Predictions of a model fitted to DFT for possibly hypothetical materials

formula & space group & theory & free-carrier plasma frequency [eV] \\
\hline
Au2HfGa & P63/mmc & ML-DFT (r2SCAN) & 3.88 \\